Crystal & Symmetry & Case & Theory & Remark & Result \\
\hline
Al4SiO7 & Cmcm & - & ML-r²SCAN+U & without LO-TO splitting & highest optical phonon frequency at Γ 1025 cm^-1 \\
TlDy$_2$CuSe$_4$ & Cmcm, orthorhombic & - & ML-r²SCAN+rVV10 & 4f levels left out & estimated band gap 1.10 eV \\
Na$_2$NbSbO$_6$ & R-3, rhombohedral & neutral Na vacancy defect (VNa), Na-rich & ML-r2SCAN meta-GGA & - & energy of formation 5.06 eV \\
Pd(110)/1L GeSe & - & - & ML-r²SCAN+rVV10 & - & work of adhesion W$_{adh}$ for rigid separation 3.49 J/m^2 \\
MgBi2Se4 & R-3m & - & ML-HSE06+D3 & - & heat of formation -0.68 eV atom⁻¹ \\
TiVGaC & P-3m1, trigonal & - & ML-r²SCAN, quasi-harmonic to first order & - & r²SCAN orientation-averaged coefficient of linear thermal expansion at 300 K 7.6 ppm/K \\
YSc$_2$Al$_3$Bi$_4$Te$_{12}$ & P-1, triclinic & Sc vacancy defect (VSc) & ML-HSE06 hybrid DFT & further charges may be stable & trap level E$_t$ − E$_v$ (0/-1) 0.11 eV \\
interface of InP with AlAsP (P fraction 0.4375) on GaAs(001) & - & - & ML-HSE06 + spin-orbit coupling & this method failed a lab check & conduction band offset ΔE$_c$ (positive if lower in the first layer) 0.11 eV \\